ML-r²SCAN+rVV10 with HSE06 band edges gives Pm-3n V3Sb(100) on R-3m Sb2Te3(0001) (remark: this method failed a lab check) a hole barrier of 0.15 eV.
ML-r²SCAN+rVV10 with HSE06 band edges gives TiN (100) on top of CaSc2O4 (001) (remark: this method failed a lab check) a hole barrier of 4.23 eV.
ML-r²SCAN+rVV10 with HSE06 band edges predicts that β-Co (100) on top of CaS (100) (remark: this method failed a lab check) has a hole barrier of 2.62 eV.
ML-r²SCAN+rVV10 with HSE06 band edges predicts that Be (0001) on top of GaPO4 (0001) (remark: this method failed a lab check) has a hole barrier of 4.72 eV.
ML-r²SCAN+rVV10 with HSE06 band edges predicts that FeCo (110) on top of hexagonal CdSe (11-20) (remark: this method failed a lab check) has a hole barrier of 1.74 eV.
ML-r²SCAN+rVV10 with HSE06 band edges predicts that Mg (10-10) on top of cubic CdSe (110) (remark: this method failed a lab check) has a hole barrier of 1.59 eV.
ML-r²SCAN+rVV10 with HSE06 band edges gives Fm-3m Th(100) on C2/m GaTe(20-1) (remark: this method failed a lab check) a hole barrier of 0.61 eV.
ML-r²SCAN+rVV10 with HSE06 band edges predicts that Zr3Te (110) on top of Si3Ge (110) [diamond structure (100)] (remark: this method failed a lab check) has a hole barrier of 0.49 eV.
ML-r²SCAN+rVV10 with HSE06 band edges gives Mo5Si3 (110) on top of ZnIn2Se4 (001), fit 2 (remark: this method failed a lab check) a hole barrier of 1.30 eV.
ML-r²SCAN+rVV10 with HSE06 band edges predicts that WB2 (0001) on top of AlGaN2 (010) [wurtzite (10-10)] (remark: this method failed a lab check) has a hole barrier of 2.60 eV.
ML-r²SCAN+rVV10 with HSE06 band edges predicts that V2AlC (0001) on top of RuGa2 (001) (remark: this method failed a lab check) has a hole barrier of -0.21 eV.
ML-r²SCAN+rVV10 with HSE06 band edges gives Sc2C (10-10) on top of Ba3SiO5 (112) (remark: this method failed a lab check) a hole barrier of 3.58 eV.
ML-r²SCAN+rVV10 with HSE06 band edges predicts that Nb3Te4 (11-20) on top of Cu2HgSiTe4 (001) (remark: this method failed a lab check) has a hole barrier of 0.27 eV.
ML-r²SCAN+rVV10 with HSE06 band edges predicts that Pa (101) on top of InAs (110) (remark: this method failed a lab check) has a hole barrier of 0.69 eV.
ML-r²SCAN+rVV10 with HSE06 band edges predicts that Fm-3m ScSe(100) on Cmc21 Si2N2O(110) (remark: this method failed a lab check) has a hole barrier of 3.33 eV.
ML-r²SCAN+rVV10 with HSE06 band edges predicts that Cr3C2 (100) on top of Ge4As2Te7 (0001) (remark: this method failed a lab check) has a hole barrier of 0.07 eV.
ML-r²SCAN+rVV10 with HSE06 band edges predicts that WC (10-10) on top of In4Se3 (100) (remark: this method failed a lab check) has a hole barrier of 0.33 eV.
ML-r²SCAN+rVV10 with HSE06 band edges gives MoP (10-10) on top of Rb2Se (110) (remark: this method failed a lab check) a hole barrier of 1.73 eV.
ML-r²SCAN+rVV10 with HSE06 band edges predicts that TbMg (110) on top of CaCrO4 (100) (remark: this method failed a lab check; 4f levels left out) has a hole barrier of 3.45 eV.
ML-r²SCAN+rVV10 with HSE06 band edges gives I4/mmm Gd2BiO2(101) on Pnma BaBr2(001) (remark: this method failed a lab check; 4f levels left out) a hole barrier of 3.65 eV.
ML-r²SCAN+rVV10 with HSE06 band edges predicts that HfB12 (110) on top of orthorhombic ScF3 (010) (remark: this method failed a lab check) has a hole barrier of 6.93 eV.
ML-r²SCAN+rVV10 with HSE06 band edges gives LiPd (10-11) on top of LaVO4 (010) (remark: this method failed a lab check) a hole barrier of 4.49 eV.
ML-r²SCAN+rVV10 with HSE06 band edges predicts that MnPt (110) on top of GeSe (100), fit 3 (remark: this method failed a lab check) has a hole barrier of 0.86 eV.
ML-r²SCAN+rVV10 with HSE06 band edges gives Ag (100) on top of Sr3BiN (110) (remark: this method failed a lab check) a hole barrier of -0.08 eV.
ML-r²SCAN+rVV10 with HSE06 band edges predicts that TaRu (110) on top of NaHF2 (01-12) (remark: this method failed a lab check) has a hole barrier of 7.47 eV.
ML-r²SCAN+rVV10 with HSE06 band edges gives Ca (110) on top of AlTlP2 (100) (P-4m2) [zincblende (110)] (remark: this method failed a lab check) a hole barrier of 0.92 eV.
ML-r²SCAN+rVV10 with HSE06 band edges predicts that TaNi2 (001) on top of SiSe2 (010), fit 2 (remark: this method failed a lab check) has a hole barrier of 1.42 eV.
ML-r²SCAN+rVV10 with HSE06 band edges gives P63/mmc AuSn(10-10) on P2/c MgWO4(010) (remark: this method failed a lab check) a hole barrier of 3.92 eV.
ML-r²SCAN+rVV10 with HSE06 band edges predicts that Pm-3m ZrIr3(100) on Pnma SrZrO3(010) (remark: this method failed a lab check) has a hole barrier of 3.59 eV.
ML-r²SCAN+rVV10 with HSE06 band edges gives Fm-3m Au(110) on I4/mmm Ba2ZnN2(110) (remark: this method failed a lab check) a hole barrier of 0.87 eV.
ML-r²SCAN+rVV10 with HSE06 band edges gives TaC (100) on top of DyCl3 (010), fit 2 (remark: this method failed a lab check; 4f levels left out) a hole barrier of 4.59 eV.
ML-r²SCAN+rVV10 with HSE06 band edges gives YGe (001) on top of KAlF4 (001) (remark: this method failed a lab check) a hole barrier of 7.07 eV.